These calculated values have been blurred a little, so none is exact.

For the Zr–vacancy pair moving on the W sublattice in bcc tungsten (Im-3m, No. 229), the vacancy formation energy E$_f$ at the approximate r2SCAN meta-GGA level of theory is about 3.6 eV.
The vacancy formation energy E$_f$ for the Si–vacancy pair moving on the Ru sublattice in hcp ruthenium (P6$_3$/mmc, No. 194), according to approximate r2SCAN meta-GGA, is 3.37 eV.
The approximate r2SCAN meta-GGA vacancy formation energy E$_f$ for the Au–vacancy pair moving on the Cu sublattice in fcc copper (Fm-3m, No. 225) is about 1.51 eV.
When the Zr–vacancy pair moving on the Al sublattice in fcc aluminum (Fm-3m, No. 225) is treated with approximate r2SCAN meta-GGA, the vacancy formation energy E$_f$ is 0.4 eV.
Here the vacancy formation energy E$_f$ for the Ru–vacancy pair moving on the Ag sublattice in fcc silver (Fm-3m, No. 225) is given by approximate r2SCAN meta-GGA as about 0.87 eV.
According to approximate r2SCAN meta-GGA, the vacancy formation energy E$_f$ for In migration by the vacancy mechanism in Ni (Fm-3m, fcc, on Ni's site, paired with a vacancy of Ni) equals about 1.8 eV.
Result for vanadium migration by the vacancy mechanism in Au (Fm-3m, fcc, on Au's site, paired with a vacancy of Au), approximate r2SCAN meta-GGA level, vacancy formation energy E$_f$: about 0.56 eV.
